| crystal | theory | remark | valence band offset ΔE$_{v}$ (positive if lower in the second layer) [eV] |
|---|---|---|---|
| LaAl0.5Lu0.5O3/BaSn0.25Ti0.75O3 on Ba0.5Sr0.5TiO3(001) | an ML model of a dielectric-dependent hybrid+SOC | this method failed a lab check | 0.28 |
| NaSbO3/SrSnO3 on CaTiO3(001) | an ML model of a dielectric-dependent hybrid+SOC | this method failed a lab check | -0.34 |
| NaNbO$_{3}$/SrZrO$_{3}$ interface, pseudomorphic on SrSnO$_{3}$(001) | an ML model of a dielectric-dependent hybrid+SOC | this method failed a lab check | 0.66 |
| BiScO$_{3}$/SrSnO$_{3}$ interface, pseudomorphic on PrScO$_{3}$(001) | an ML model of a dielectric-dependent hybrid+SOC | this method failed a lab check | 1.41 |
| LaLuO$_{3}$/PbZrO$_{3}$ interface, pseudomorphic on Sr$_{0.5}$Ca$_{0.5}$ZrO$_{3}$(001) | an ML model of a dielectric-dependent hybrid+SOC | this method failed a lab check | -0.36 |
| BaTiO$_{3}$/Pb$_{0.5}$Ba$_{0.5}$ZrO$_{3}$ interface, pseudomorphic on Ba$_{0.5}$Ca$_{0.5}$ZrO$_{3}$(001) | an ML model of a dielectric-dependent hybrid+SOC | this method failed a lab check | -0.15 |
| BaSn$_{0.5}$Zr$_{0.5}$O$_{3}$/PbTi$_{0.25}$Zr$_{0.75}$O$_{3}$ interface, pseudomorphic on KNbO$_{3}$(001) | an ML model of a dielectric-dependent hybrid+SOC | this method failed a lab check | -1.40 |
| Ca$_{0.5}$Sr$_{0.5}$SnO$_{3}$/Y$_{0.5}$La$_{0.5}$ScO$_{3}$ interface, pseudomorphic on LaGa$_{0.25}$Sc$_{0.75}$O$_{3}$(001) | an ML model of a dielectric-dependent hybrid+SOC | this method failed a lab check | -0.80 |
| SrHf0.25Ge0.75O3/LaAl0.25Sc0.75O3 on KTaO3(001) | an ML model of a dielectric-dependent hybrid+SOC | this method failed a lab check | -0.04 |
| CaTiO$_{3}$/Ba$_{0.5}$Sr$_{0.5}$Hf$_{0.25}$Ti$_{0.75}$O$_{3}$ interface, pseudomorphic on PrScO$_{3}$(001) | an ML model of a dielectric-dependent hybrid+SOC | this method failed a lab check | 0.07 |
| SrSn$_{0.75}$Zr$_{0.25}$O$_{3}$/BaTiO$_{3}$ interface, pseudomorphic on K$_{0.5}$Ag$_{0.5}$TaO$_{3}$(001) | an ML model of a dielectric-dependent hybrid+SOC | this method failed a lab check | -1.01 |
| PbTiO$_{3}$/CaTi$_{0.75}$Sn$_{0.25}$O$_{3}$ interface, pseudomorphic on LaAlO$_{3}$(001) | an ML model of a dielectric-dependent hybrid+SOC | this method failed a lab check | 1.60 |
| β-In$_{0.5}$Al$_{0.5}$GaO$_{3}$/β-AlGaO$_{3}$ interface, pseudomorphic on β-Lu$_{2}$S$_{3}$(010) | an ML model of a dielectric-dependent hybrid+SOC | this method failed a lab check | 0.25 |
| β-Ga$_{0.5}$Al$_{1.5}$O$_{3}$/β-Al$_{1.25}$In$_{0.5}$Ga$_{0.25}$O$_{3}$ interface, pseudomorphic on β-Al$_{0.5}$Ga$_{1.5}$O$_{3}$($\bar{2}$01) | an ML model of a dielectric-dependent hybrid+SOC | this method failed a lab check | -0.53 |
| SrZr0.75Sn0.25O3/Ba0.5Sr0.5HfO3 on YInO3(001) | an ML model of a dielectric-dependent hybrid+SOC | this method failed a lab check | -0.12 |
| β-Ga$_{1.75}$Al$_{0.25}$O$_{3}$/β-Ga$_{2}$O$_{3}$ interface, pseudomorphic on β-Al$_{1.25}$In$_{0.25}$Ga$_{0.5}$O$_{3}$($\bar{2}$01) | an ML model of a dielectric-dependent hybrid+SOC | this method failed a lab check | -0.03 |
| LaIn0.25Lu0.75O3/NaNbO3 on LaGaO3(001) | an ML model of a dielectric-dependent hybrid+SOC | this method failed a lab check | 0.66 |
| β-Ga$_{0.75}$Al$_{1.25}$O$_{3}$/β-In$_{0.5}$Al$_{1.5}$O$_{3}$ interface, pseudomorphic on β-In$_{0.25}$Ga$_{1.75}$O$_{3}$(010) | an ML model of a dielectric-dependent hybrid+SOC | this method failed a lab check | 0.19 |
| K$_{0.5}$Na$_{0.5}$Ta$_{0.75}$Nb$_{0.25}$O$_{3}$/PbTiO$_{3}$ interface, pseudomorphic on SrTi$_{0.5}$Ge$_{0.5}$O$_{3}$(001) | an ML model of a dielectric-dependent hybrid+SOC | this method failed a lab check | -1.35 |
| β-AlGaO3/β-In0.25Ga1.75O3 on β-Al0.5Ga1.5O3(001) | an ML model of a dielectric-dependent hybrid+SOC | this method failed a lab check | -0.16 |
| PbSnO$_{3}$/CaHf$_{0.25}$Zr$_{0.75}$O$_{3}$ interface, pseudomorphic on LaInO$_{3}$(001) | an ML model of a dielectric-dependent hybrid+SOC | this method failed a lab check | 0.84 |
| KTaO$_{3}$/Ca$_{0.5}$Ba$_{0.5}$TiO$_{3}$ interface, pseudomorphic on KTaO$_{3}$(001) | an ML model of a dielectric-dependent hybrid+SOC | this method failed a lab check | -0.34 |
| K0.5Na0.5TaO3/CaHfO3 on LaAl0.5Ga0.5O3(001) | an ML model of a dielectric-dependent hybrid+SOC | this method failed a lab check | 0.00 |
| Ba$_{0.5}$Ca$_{0.5}$Sn$_{0.5}$Ti$_{0.5}$O$_{3}$/PbTiO$_{3}$ interface, pseudomorphic on BaHf$_{0.25}$Ti$_{0.75}$O$_{3}$(001) | an ML model of a dielectric-dependent hybrid+SOC | this method failed a lab check | -1.49 |
| β-In$_{0.5}$Al$_{1.5}$O$_{3}$/β-Al$_{1.25}$In$_{0.25}$Ga$_{0.5}$O$_{3}$ interface, pseudomorphic on β-Al$_{0.75}$In$_{0.5}$Ga$_{0.75}$O$_{3}$(010) | an ML model of a dielectric-dependent hybrid+SOC | this method failed a lab check | -0.12 |
| Ca$_{0.5}$Pb$_{0.5}$Zr$_{0.75}$Hf$_{0.25}$O$_{3}$/Sr$_{0.5}$Ba$_{0.5}$ZrO$_{3}$ interface, pseudomorphic on YScO$_{3}$(001) | an ML model of a dielectric-dependent hybrid+SOC | this method failed a lab check | 1.56 |
| Na$_{0.5}$K$_{0.5}$TaO$_{3}$/BiIn$_{0.25}$Ga$_{0.75}$O$_{3}$ interface, pseudomorphic on BiScO$_{3}$(001) | an ML model of a dielectric-dependent hybrid+SOC | this method failed a lab check | -0.81 |
| PbZrO3/CaZrO3 on NdScO3(001) | an ML model of a dielectric-dependent hybrid+SOC | this method failed a lab check | 1.26 |
| NaTaO3/NaSbO3 on Ba0.5Pb0.5Sn0.5Ti0.5O3(001) | an ML model of a dielectric-dependent hybrid+SOC | this method failed a lab check | 0.41 |
| β-Ga$_{1.25}$Al$_{0.75}$O$_{3}$/β-Al$_{0.25}$In$_{0.5}$Ga$_{1.25}$O$_{3}$ interface, pseudomorphic on β-Ga$_{2}$O$_{3}$(001) | an ML model of a dielectric-dependent hybrid+SOC | this method failed a lab check | -0.24 |
| β-Al1.25In0.5Ga0.25O3/β-Al0.5In0.5GaO3 on β-Al1.25Ga0.75O3(001) | an ML model of a dielectric-dependent hybrid+SOC | this method failed a lab check | -0.34 |
| LaIn$_{0.5}$Al$_{0.5}$O$_{3}$/NaNbO$_{3}$ interface, pseudomorphic on PrScO$_{3}$(001) | an ML model of a dielectric-dependent hybrid+SOC | this method failed a lab check | -0.27 |